Estimated by a model fitted to DFT

[ML-HSE06] HfZrO4 (Pc), As at a site normally held by Zr and C substituting for Zr on neighbouring sites, an ordered alloy: pair binding energy at total charge -3 = 0.93 eV
[estimated HSE06] monoclinic HfO2 (P21/c), boron substituting for hafnium beside substitutional aluminum on the hafnium sublattice: binding energy for all-neutral constituents = 1.5 eV
[estimated HSE06] anatase TiO2 (I41/amd), pair made of a carbon substitutional on oxygen and the vanadium interstitial: association energy (energy cost of separating the pair) for C_{O}^5+ + vanadium_{i}^3+ -> (C_{O}-vanadium_{i})^8+ = -1.03 eV
[surrogate HSE06] β-Si3N4, As_N-B_Si pair: binding energy for As_N(+2) + B_Si(0) → As_N–B_Si(+2) = 2.83 eV
[ML-HSE06] zinc-blende SiGe, Mn on Ge's site next to P on Si's site, an ordered alloy: neutral-state association energy = 1.21 eV
[ML-estimated HSE06] silicon, K at an interstitial site immediately neighbouring the H interstitial: binding energy for H_i(-1) + K_i(+1) → H_i–K_i(0) = 0.97 eV
[surrogate HSE06] α-GaN, vacancy of Ga next to interstitial N: binding energy (positive if they attract) (v_Ga(+1) + N_i(+1) → v_Ga–N_i(+2)) = 3.9 eV
[ML-HSE06] β-Ga2O3, Mo_Ga-W_Ga complex: complex binding energy, Mo_Ga(0) + W_Ga(+1) → Mo_Ga–W_Ga(+1) = 0.05 eV
[ML-HSE06] beta-SiC, Al_Si-Na_i complex: binding energy (positive if they attract) (between neutral defects) = 2.64 eV
[ML-predicted HSE06] baddeleyite (ZrO2), Ti substituting for Zr and the Ti-on-Zr substitution on neighbouring sites: binding energy of the neutral pair = 0.11 eV
[estimated HSE06] fluorite CeO2, Cl_O-Cu_i complex: binding energy of the pair in charge state +3 = 0.07 eV
[ML-HSE06] crystalline InGaZnO4, with Ga and Zn ordered in rows, nearest-neighbour pair of Li at a site normally held by Zn and the Sc_In substitutional defect: energy released by the reaction Li_Zn(+1) + Sc_In(0) → Li_Zn–Sc_In(+1) = 0.08 eV